Estimates for ideal, clean interfaces

C2 barium dititanate (001) on top of Pm-3m potassium magnesium fluoride (100) by surrogate r2SCAN+rVV10 => interfacial work of separation 0.55 J m-2
P6322 Ni3N(0001) on P63/mmc NbSe2(0001) by surrogate r2SCAN+rVV10 => interfacial work of separation 1.99 J m-2
P4/nmm calcium hydride bromide (001) on top of P-3m1 magnesium antimonide (0001) by surrogate r2SCAN+rVV10 => interfacial work of separation 0.25 J m-2
Pnma trinickel boride (001) on top of P-31c Ti<sub>6</sub>O(10-10) by surrogate r2SCAN+rVV10 => interfacial work of separation 5.35 J m-2
I4/mmm ZrAl3(001) on Pm-3n Cr3Si(100) by surrogate r2SCAN+rVV10 => interfacial work of separation 3.64 J m-2
Im-3m sodium(110) on top of Fm-3m scandium dodecaboride (100) by surrogate r2SCAN+rVV10 => interfacial work of separation 1.52 J m-2
Im-3m molybdenum(100) on top of I4<sub>1</sub>/amd Mg<sub>2</sub>NF(001) by surrogate r2SCAN+rVV10 (remark: this method failed a lab check: work of separation) => interfacial work of separation 1.77 J m-2
Fm-3m Au(111) on Fm-3m Rh2P(110) by surrogate r2SCAN+rVV10 => interfacial work of separation 2.4 J m-2
P6/mmm ThIr<sub>5</sub>(11-21) on top of P6<sub>3</sub>/mcm Nb<sub>5</sub>N<sub>6</sub>(10-12) by surrogate r2SCAN+rVV10 => interfacial work of separation 3.08 J m-2
Fm-3m scandium dodecaboride (110) on top of Fd-3m YNi<sub>2</sub>(110) by surrogate r2SCAN+rVV10 => interfacial work of separation 4.89 J m-2
P6/mmm aluminum diboride (0001) on top of P-3m1 MgO<sub>2</sub>H<sub>2</sub>(0001) by surrogate r2SCAN+rVV10 (remark: this method failed a lab check: work of separation) => interfacial work of separation 0.46 J m-2
Pm-3m ScPt<sub>3</sub>(100) on top of Pm-3m SrTl(110) by surrogate r2SCAN+rVV10 => interfacial work of separation 2.88 J m-2